Estimated by a model fitted to DFT

* film of Co2FeSi(110) on WS2(0001): estimated r2SCAN+rVV10 (remark: this method failed a lab check: work of separation) work of separation 0.87 J/m2
* film of MgAu(100) on Si(111): estimated r2SCAN+rVV10 (remark: this method failed a lab check: work of separation) work of separation 2.42 J/m2
* film of Ti(0001) on Ru2Si(001): estimated r2SCAN+rVV10 work of separation 5.5 J/m2
* P-4m2 Si3Ge(112) [diamond structure (110)] on P-4m2 Ga2AsP(100) [zincblende (110)]: estimated r2SCAN+rVV10 work of separation 2.59 J/m2
* film of W2C(101) on rhombohedral InSe(0001): estimated r2SCAN+rVV10 (remark: this method failed a lab check: work of separation) work of separation 1.95 J/m2
* I4/mmm HfH2(101) on Pnma Cr3C2(100): estimated r2SCAN+rVV10 work of separation 3.43 J/m2
* Im-3m Cr(110) on Pm-3m ScAl3(111): estimated r2SCAN+rVV10 work of separation 3.22 J/m2
* CuPd(110)/orthorhombic perovskite-structured NaTaO3(001) interface: estimated r2SCAN+rVV10 (remark: this method failed a lab check: a work of adhesion's change between two substrates) work of separation 1.09 J/m2
* film of InSe(0001) [P63/mmc] on RbDyO2(0001): estimated r2SCAN+rVV10 work of separation 0.26 J/m2
* P4/mmm FePt(001) on C2/m Nb2Se(100): estimated r2SCAN+rVV10 work of separation 3.42 J/m2
* film of Cr(111) on BaAg5(10-10): estimated r2SCAN+rVV10 work of separation 2.49 J/m2
* film of KAs(001) on trigonal La2O3(0001): estimated r2SCAN+rVV10 work of separation 0.36 J/m2
* film of ZrSiSe(001) on Nb4AlC3(0001): estimated r2SCAN+rVV10 work of separation 2.11 J/m2
* film of MnAs(10-10) on PbF2(111): estimated r2SCAN+rVV10 (remark: this method failed a lab check: work of separation) work of separation 0.63 J/m2
* Pm-3m LiTl(111) on Pm-3m YB6(111): estimated r2SCAN+rVV10 work of separation 1.12 J/m2
* film of NbIr(100) on InGaN2(010) [wurtzite (10-10)]: estimated r2SCAN+rVV10 (remark: this method failed a lab check: work of separation) work of separation 3.13 J/m2